Rough figures, taken from calculations and perturbed at random

| Formula | Symmetry | Case | Method | Remark | Result |
|---|---|---|---|---|---|
| tetragonal hafnium orthosilicate | I4$_1$/amd | $\mathrm{N_{O}}$-$\mathrm{La_{Hf}}$ associate | approximate HSE06 | - | E$_b$ (isolated defects minus complex) for neutral defects 1.45 eV |
| diamond cubic elemental silicon | - | $\mathrm{C_{Si}}$-$\mathrm{C_{Si}}$ associate | approximate HSE06 | - | E$_b$ (isolated defects minus complex) for ($\mathrm{C_{Si}}$–$\mathrm{C_{Si}}$)$^{2-}$ from $\mathrm{C_{Si}}^{0}$ + $\mathrm{C_{Si}}^{0}$ + 2 e⁻ -0.96 eV |
| monoclinic indium gallium zinc oxide | P2/m | $\mathrm{H_{i}}$-$\mathrm{F_{O}}$ associate, ordered alloy structure | approximate HSE06 | - | E$_b$ (isolated defects minus complex) for neutral defects -0.41 eV |
| α-aluminium oxide | R$\bar{3}$c | $\mathrm{Ti_{Al}}$-$\mathrm{Ge_{Al}}$ associate | approximate HSE06 | - | E$_b$ (isolated defects minus complex) for E$_F$ = E$_v$ + E$_g$/2 -0.06 eV |
| monoclinic HfO2 | P21/c | Ca on Hf's site next to W on Hf's site | approximate HSE06 | some electrons of W_Hf(-3) may be the host's own | E$_b$ (isolated defects minus complex) for n-type limit, E$_F$ = E$_c$ -0.75 eV |
| hexagonal gallium(III) nitride | - | $\mathrm{H_{i}}$-$\mathrm{Mg_{Ga}}$ associate | approximate HSE06 | - | E$_b$ (isolated defects minus complex) for ($\mathrm{Mg_{Ga}}$–$\mathrm{H_{i}}$)$^{0}$ from $\mathrm{Mg_{Ga}}^{-}$ + $\mathrm{H_{i}}^{+}$ 0.72 eV |
| hexagonal La2O3 | P-3m1 | Ge on La's site next to Si on La's site | approximate HSE06 | - | E$_b$ (isolated defects minus complex) for ($\mathrm{Ge_{La}}$–$\mathrm{Si_{La}}$)$^{2+}$ from $\mathrm{Ge_{La}}^{+}$ + $\mathrm{Si_{La}}^{+}$ -0.9 eV |
| wurtzite aluminium nitride | - | $\mathrm{V_{Al}}$-$\mathrm{Si_{Al}}$ associate | approximate HSE06 | v_Al can rearrange into a lower defect | E$_b$ (isolated defects minus complex) for ($\mathrm{Si_{Al}}$–$\mathrm{V_{Al}}$)$^{0}$ from $\mathrm{Si_{Al}}^{+}$ + $\mathrm{V_{Al}}^{-}$ 1.06 eV |